formula, symmetry, system, theory, remark, result
orthorhombic Pb2GaGe, Cmcm, -, ML-r2SCAN, -, plasma frequency 5.79 eV
orthorhombic BaZr2O5, Fddd, -, ML-r2SCAN, -, formation energy -3.57 eV/atom
Au(001) deposited on Sn-terminated orthorhombic perovskite-type CaSnO3(010), -, -, ML-r2SCAN+rVV10 with HSE06 band edges, -, electron barrier 1.85 eV
SnTe (2L), -, -, ML-r2SCAN+rVV10, this method failed a lab check, work of separation 0.387 J/m²
trigonal Cu2RhGaO4, P-3m1, -, ML-HSE06, -, electronic permittivity 5.87
rhombohedral Sm6IrO12(10-14) slab, R-3, -, ML-r2SCAN, 4f levels left out, ionization energy 5.27 eV
NaIn7V7O28(ClO4), P1, -, ML-r2SCAN, -, predicted band gap 2.85 eV
tetragonal DyScHfRu3, P4mm, -, ML-r2SCAN, -, phonon-limited resistivity at 300 K 5.4 μΩ cm
tetragonal AgMg2AlS4, I-42m, "neutral point defect V_S, sulfur chemical potential at its upper limit", ML-r2SCAN+rVV10, -, formation energy 3.75 eV
stack with a mixed oxide of zirconium (75%) and calcium (25%) between amorphous SiO2 and amorphous HfO2, -, -, ML-r2SCAN, a learned potential made the glass; this method failed a lab check; the HfO2 is largely crystalline, threshold shift -0.299 V
tetragonal NiSn2Ge, P4mm, -, ML-r2SCAN, -, formation energy 0.02 eV/atom
single-layer HfS2 supported on HfN(100), -, -, ML-r2SCAN+rVV10, -, unrelaxed work of separation 1.98 J/m²
InOBr (2L), -, -, ML-r2SCAN+rVV10, this method failed a lab check, work of separation 0.214 J/m²
a-Al0.41Si0.35Y0.24O1.68, -, -, ML-HSE06, a learned potential made the glass, predicted gap with tail states 5.61 eV
tetragonal GeO2(100) with a cubic CuI(110) overlayer, -, -, ML-r2SCAN+rVV10 with HSE06 band edges, -, valence offset (film less substrate) 3.49 eV
Ca2SnSe4, Pnma, -, ML-r2SCAN+rVV10, -, bulk modulus 37.2 GPa